As a reference point, BaK2Se4Si has an ML-estimated electron affinity χ of 2.00 electron volts.